Surrogate-model predictions

ML-predicted r2SCAN gives interstitial Hf atoms, q = 0 in monoclinic ZrO2 a hopping barrier for long-range diffusion of 2.49 eV. ML-estimated HSE06 predicts that the 1NN complex of Hf on the O sublattice with substitutional Na on the Hf site in monoclinic HfO2 has a neutral binding energy of 9.91 eV. ML-HSE06 gives the nearest-neighbour pair of substitutional C on the O site and the Cu_Hf substitutional defect in HfZrO4 (space group Pc) (an ordered alloy) a charge-neutral pair binding energy of 7.09 eV. estimated HSE06 gives a Cl atom at an interstitial site paired with a Cl interstitial in zinc-blende GaP a binding energy (attraction positive) for Cl_i(-1) + Cl_i(-1) → Cl_i–Cl_i(-2) of 0.16 eV. ML-predicted HSE06 predicts that substitutional S on the C sublattice next to Zr at a Si site in 4H-SiC (space group P63mc) has a binding energy (positive if they attract) (S_C(+1) + Zr_Si(0) → S_C–Zr_Si(+1)) of 1.22 eV. ML-estimated r2SCAN gives Sb atom at an interstitial site [+3] in CdTe (zinc-blende) a migration barrier of 1.02 eV. ML-predicted HSE06 predicts that a single Hf atom replacing Ga immediately neighbouring substitutional Mn on the Ga site in wurtzite GaN has a binding energy for E_F pinned at the valence band's top of -0.67 eV. estimated HSE06 gives the Mg_Zn substitutional defect as a nearest neighbour of the In-on-Zn substitution in wurtzite ZnO a binding energy (positive if they attract) (Fermi level at mid-gap) of -0.01 eV. estimated HSE06 predicts that the Pt-on-Si substitution and Ag substituting for Si on neighbouring sites in diamond cubic Si (space group Fd-3m) (remark: shallow levels aren't counted) has a transition level below conduction band (0/-1) of 0.52 eV. surrogate HSE06 predicts that a complex of Li substituting for B and a single Na interstitial at nearest-neighbour separation in cubic BN has an equilibrium binding energy at mid-gap of 2.42 eV. surrogate HSE06 predicts that substitutional Ru on the Ge site paired with an extra Cu atom between lattice sites at nearest-neighbour distance in diamond-cubic Ge (space group Fd-3m) has an association energy for Ru_Ge(+1) + Cu_i(+1) → Ru_Ge–Cu_i(+2) of 0.04 eV. estimated HSE06 predicts that a complex of the Ge-on-Ga substitution and Sn substituting for In at nearest-neighbour separation in In0.5Ga0.5As, with In and Ga in alternate (001) planes (the real alloy is mostly random) has a stabilization energy of the pair in Ge_Ga(+1) + Sn_In(+1) → Ge_Ga–Sn_In(+2) of -0.28 eV. estimated HSE06 gives the In_O substitutional defect immediately neighbouring a single Hf atom replacing In in InGaZnO4 (space group P2/m) (an ordered alloy) a binding energy evaluated at the valence band's top of -1.1 eV. surrogate HSE06 predicts that hafnium substituting for cerium beside boron replacing a cerium atom in ceria (CeO2) (space group Fm-3m) has a binding energy (positive if they attract) (B_Ce(-1) + Hf_Ce(0) → B_Ce–Hf_Ce(-1)) of 0.34 eV. ML-estimated HSE06 gives the first-neighbour pair formed by Ta substituting for Al and Na occupying one Al site in α-Al2O3 a Fermi-level-dependent binding energy at mid-gap of 2.07 eV. estimated r2SCAN predicts that interstitial Ni [+1] in GaSb (space group F-43m) (zinc-blende) has a rate-limiting migration barrier of 0.26 eV. estimated HSE06 predicts that Ni at an interstitial site as a nearest neighbour of a single Mg atom replacing Ga in β-Ga2O3 has a reaction energy gain for Mg_Ga(-1) + Ni_i(+1) → Mg_Ga–Ni_i(0) of 0.64 eV. ML-HSE06 gives Mg on the Si site next to interstitial Na in orthorhombic Si2N2O a binding energy of the -3 complex of -0.31 eV. ML-predicted HSE06 gives a complex of As on the O site and a V_Mg vacancy in rock-salt MgO a binding energy for all-neutral constituents of 5.42 eV. surrogate HSE06 predicts that the nearest-neighbour configuration of the As_O substitutional defect and a single As atom replacing Si in zircon, ZrSiO4 has a binding energy for As_O(+1) + As_Si(+1) → As_O–As_Si(+2) of 0.33 eV. ML-predicted HSE06 predicts that interstitial Cd diffusion in Sc2O3 (space group Ia-3) (bixbyite, charge 0) has an activation energy for migration of 0.87 eV. ML-predicted HSE06 predicts that a K_i interstitial beside Ba in place of one Si atom in α-quartz SiO2 has a binding energy associated with Ba_Si(-1) + K_i(+1) → Ba_Si–K_i(0) of 2.03 eV. surrogate HSE06 hybrid DFT gives a pair made of a vanadium interstitial and substitutional O on the As site in GaAs a binding energy (positive if they attract) (O_As(+1) + vanadium_i(+1) → O_As–vanadium_i(+2)) of 0.34 eV. ML-predicted HSE06 predicts that an interstitial Cl atom and substitutional Se on the C site on neighbouring sites in diamond (remark: shallow levels aren't counted) has a transition level above valence band (+2/+1) of 0.85 eV. estimated HSE06 predicts that the Se_N-Si_N complex in wurtzite AlN (remark: shallow levels aren't counted) has a thermodynamic charge transition level (+1/0) from the valence band of 2.24 eV. surrogate HSE06 gives the Ga_In-K_In complex in bixbyite In2O3 (space group Ia-3) (remark: shallow levels aren't counted) a transition level above valence band (0/-1) of 0.99 eV. estimated r2SCAN predicts that La migration by the interstitial mechanism in BAs (space group F-43m) (zinc-blende, charge +1) has a rate-limiting migration barrier of 2.18 eV. estimated HSE06 predicts that the Ca_Sn-Cl_O pair in rutile SnO2 has a pair binding energy (Ca_Sn(-2) + Cl_O(+1) → Ca_Sn–Cl_O(-1)) of 1.44 eV. estimated r2SCAN predicts that Be-site W with an adjacent Be vacancy carrying total charge 0 in BeO (space group P63mc) (wurtzite) has a migration barrier of 2.77 eV. surrogate HSE06 predicts that the Ag_Ge-Na_i complex in rutile GeO2 (space group P42/mnm) has an energy gain upon Ag_Ge(-1) + Na_i(+1) → Ag_Ge–Na_i(0) of 0.85 eV. ML-predicted HSE06 predicts that a nearest-neighbor pair of a copper interstitial and carbon at a silicon site in zinc-blende SiGe (space group F-43m) (an ordered alloy) (remark: shallow levels aren't counted) has a +1/0 level, VBM-referenced of 0.83 eV. ML-predicted HSE06 predicts that the Ge_La-V_La complex in rhombohedral LaAlO3 (remark: shallow levels aren't counted) has a E(-1/-2) − E_VBM of 0.78 eV.